Within ML-r2SCAN+rVV10, rock-salt NaI (100) on a cubic CdS (110) substrate (remark: this method failed a lab check) is found to have an ideal work of separation of 0.32 J/m².
tetragonal TiAl (101) on a hexagonal Ta4AlC3 (0001) substrate was studied in ML-r2SCAN+rVV10 (remark: this method failed a lab check), where its ideal work of separation equals 4.60 J/m².
Within ML-r2SCAN+rVV10, trirutile MgSb2O6 (001) on an orthorhombic CaSO4 (010) substrate (remark: this method failed a lab check) is found to have an ideal work of separation of 0.80 J/m².
Within ML-r2SCAN+rVV10, tetragonal TaMoN (001) on a hexagonal MgTe (10-10) substrate (remark: this method failed a lab check) is found to have an ideal work of separation of 0.75 J/m².
Within ML-r2SCAN+rVV10, I-42d CuGaSe2(110) on F-43m InAs(110) (remark: this method failed a lab check) is found to have an ideal work of separation of 0.68 J/m².
Within ML-r2SCAN+rVV10, rhombohedral KTbS2 (10-14) on a bcc W (100) substrate (remark: this method failed a lab check) is found to have an ideal work of separation of 1.82 J/m².
Fm-3m Al(110) on P21/m Ta2Se3(10-1) was studied in ML-r2SCAN+rVV10 (remark: this method failed a lab check), where its ideal work of separation equals 0.71 J/m².
Within ML-r2SCAN+rVV10, orthorhombic RuP2 (101) on an orthorhombic RuGa2 (010) substrate, lattice match 2 (remark: this method failed a lab check) is found to have an ideal work of separation of 3.19 J/m².
Within ML-r2SCAN+rVV10, P-4m2 InGaSb2(100) [zincblende (110)] on I4/mcm Hf2Si(101) (remark: this method failed a lab check) is found to have an ideal work of separation of 1.99 J/m².
Within ML-r2SCAN+rVV10, bcc Cs (110) on a tetragonal AlInAs2 (100) [zincblende (110)] substrate (remark: this method failed a lab check) is found to have an ideal work of separation of 0.68 J/m².
cubic IrP3 (100) on a SiO2 (001) [P4_12_12] substrate was studied in ML-r2SCAN+rVV10 (remark: this method failed a lab check), where its ideal work of separation equals 1.61 J/m².
Fm-3m LiF(100) on P42/mnm SnO2(100) was studied in ML-r2SCAN+rVV10 (remark: this method failed a lab check), where its ideal work of separation equals 0.61 J/m².